Source of all values: a machine-learned model estimating the named method's output, not calculations or measurements. Some random noise has been added.

Within ML-predicted HSE06, the pair binding strength (energy by which the neutral pair lies below its separate neutral constituents) for the W_i defect and an interstitial F atom on neighbouring sites in bulk 2H-WSe2 comes to 1.7 eV.
In the ML-predicted HSE06 description of one Au atom in an interstitial position and Pt at an interstitial site side by side in Ga2O3 (C2/m), the binding energy (energy released when two neutral defects form a neutral pair) is 2.0 eV.
The pairing energy (isolated neutral defects minus neutral pair, positive if bound) obtained with ML-predicted HSE06 for the nearest-neighbour pair of Cd substituting for Ga and the Ga monovacancy in zinc-blende GaP is about 0.8 eV.
Note on a single Mo vacancy directly beside substitutional Zr on the Mo site in MoS2 (P63/mmc): complex binding energy (sum of the two neutral formation energies minus that of the neutral pair) with ML-predicted HSE06 is 0.6 eV.
If ML-predicted HSE06 is used for the nearest-neighbour pair of the Cl_S substitutional defect and substitutional Cl on the S site in zinc-blende ZnS, the resulting binding energy (drop in energy from two distant neutral defects to one neutral pair) is 0.1 eV.
For B at an interstitial site directly beside a single Fe atom replacing Sr in SrTiO3, we find the ML-predicted HSE06 pair dissociation energy (energy needed to split the neutral pair into isolated neutral defects) to be 2.10 eV.
For the neutral-pair binding energy (positive when the pair is more stable than its separate neutral parts) of a pair of adjacent defects in monolayer WS2 comprising Bi substituting for W and Cd occupying one W site, ML-predicted HSE06 yields about 1.36 eV.
Turning to a pair of adjacent defects in monolayer WSe2 comprising the Fe_W substitutional defect and one Ti atom adsorbed on the sheet, the ML-predicted HSE06 neutral complex binding energy amounts to 3.6 eV.
The defect-defect binding energy obtained with ML-predicted HSE06 for N at an interstitial site and Ge at a site normally held by B on neighbouring sites in BAs (F-43m) (remark: all defects neutral) is 0.9 eV.
Using ML-predicted HSE06, we find that the pairing energy (isolated neutral defects minus neutral pair, positive if bound) for the Ta_Ga substitutional defect paired with Fe at a site normally held by Ga at nearest-neighbour distance in GaN is 0.52 eV.
Property: defect-pair binding energy (all species neutral, positive for attraction); system: a single Nb interstitial as a nearest neighbour of Pt substituting for Zn in zinc-blende ZnS; ML-predicted HSE06 value: 3.7 eV.
The short answer is that the ML-predicted HSE06 defect-pair binding energy (all species neutral, positive for attraction) for the nearest-neighbour configuration of Co occupying one W site and Bi at a site normally held by Se in monolayer WSe2 is 0.99 eV.
